Properties predicted by machine learning for known or invented materials (not first-principles results).

[ML-r2SCAN+rVV10 shifted to the HSE06 gap] Pb2MgO2Cl2 (space group C2/m): 589 nm refractive index = 2.17
[ML-r2SCAN+rVV10 shifted to the HSE06 gap] NaSr2InBr6 (space group R3): 589 nm refractive index = 1.87
[ML-r2SCAN+U shifted to the HSE06 gap] Co₂TeO₃ (space group C2/c, monoclinic): 589 nm refractive index = 2.80
[ML-r2SCAN shifted to the HSE06 gap] Na₂Pb₃NpS₆ (space group C2/m, monoclinic): 589 nm refractive index = 2.92
[ML-r2SCAN shifted to the HSE06 gap] rubidium bichromate (space group C2/c, monoclinic): 589 nm refractive index = 1.93
[ML-r2SCAN shifted to the HSE06 gap+SOC] KPaSb₂ (space group R3̄m, rhombohedral): 589 nm refractive index = 3.76
[ML-r2SCAN+U+rVV10 shifted to the HSE06 gap] NiGa₂Cl₈ (space group C2/c, monoclinic): 589 nm refractive index = 1.80
[ML-r2SCAN+rVV10 shifted to the HSE06 gap] K3Y3US8 (space group R-3m): 589 nm refractive index = 2.13
[ML-r2SCAN+rVV10 shifted to the HSE06 gap] C₁₆H₁₄N₄OS (space group P1̄, triclinic): 589 nm refractive index = 1.93
[ML-r2SCAN shifted to the HSE06 gap] sodium trivanadate (space group P2₁/m, monoclinic): 589 nm refractive index = 2.30
[ML-r2SCAN shifted to the HSE06 gap] CsKAl2Si2O8 (space group P-1): 589 nm refractive index = 1.55
[ML-r2SCAN shifted to the HSE06 gap] GdIn₃₁O₄₈ (space group P2, monoclinic): 589 nm refractive index = 2.04
[ML-r2SCAN+rVV10 shifted to the HSE06 gap] NiBr2F8 (space group P-1): 589 nm refractive index = 1.73
[ML-r2SCAN shifted to the HSE06 gap] X2-type Dy₂SiO₅: 589 nm refractive index = 1.81
[ML-r2SCAN+rVV10 shifted to the HSE06 gap] Sr3Al2O6 (space group R-3c): 589 nm refractive index = 1.75
[ML-r2SCAN+rVV10 shifted to the HSE06 gap] Cs₂LiInSn₃S₇ (space group P1̄, triclinic): 589 nm refractive index = 2.60
[ML-r2SCAN+rVV10 shifted to the HSE06 gap] K₂ZnTe₂ (space group Ibam, orthorhombic): 589 nm refractive index = 2.36
[ML-r2SCAN+U shifted to the HSE06 gap] Ca₃YCr₂Ti₂O₁₂ (space group P1, triclinic): 589 nm refractive index = 2.24
[ML-r2SCAN+rVV10 shifted to the HSE06 gap] Yb(OH)₂Cl (space group P2₁/m, monoclinic): 589 nm refractive index = 1.79
[ML-r2SCAN shifted to the HSE06 gap] RaTiO₃ (space group C2/c, monoclinic): 589 nm refractive index = 1.92
[ML-r2SCAN+rVV10 shifted to the HSE06 gap] zirconium(IV) bromide (space group P4₂/m, tetragonal): 589 nm refractive index = 2.15
[an ML model of an independent-particle absorption spectrum (r2SCAN+rVV10, shifted to HSE06's gap)] GdHg₈Zn₇PSe₈S₇ (space group R3m, rhombohedral): 589 nm refractive index = 2.91
[ML-r2SCAN+U shifted to the HSE06 gap] FeV₃O₈ (space group C2, monoclinic): 589 nm refractive index = 2.31
[ML-r2SCAN shifted to the HSE06 gap] RbCs2CdCl5 (space group I4/mcm): 589 nm refractive index = 1.67
[ML-r2SCAN shifted to the HSE06 gap] hydrogen bromide (space group P6₃/mmc, hexagonal): 589 nm refractive index = 1.75
[ML-r2SCAN+rVV10 shifted to the HSE06 gap] MnSi₃I₁₆ (space group P3̄m1, trigonal): 589 nm refractive index = 2.25
[ML-r2SCAN+rVV10 shifted to the HSE06 gap] samarium digermanate (space group Fd3̄m, cubic): 589 nm refractive index = 2.01
[ML-r2SCAN shifted to the HSE06 gap] CaMgBiH (space group P4/nmm, tetragonal): 589 nm refractive index = 3.91
[ML-r2SCAN+U shifted to the HSE06 gap] Ni₂Ga₂O₅ (space group I2₁2₁2₁, orthorhombic): 589 nm refractive index = 2.01
[ML-r2SCAN shifted to the HSE06 gap] Na2RbBiF6 (space group Fm-3m): 589 nm refractive index = 1.53
[ML-r2SCAN+rVV10 shifted to the HSE06 gap] C₁₀H₁₀Be₂N₄O₁₀ (space group P2₁/c, monoclinic): 589 nm refractive index = 1.76
[ML-r2SCAN shifted to the HSE06 gap] V₂CoRhO₈ (space group Pnma, orthorhombic): 589 nm refractive index = 3.05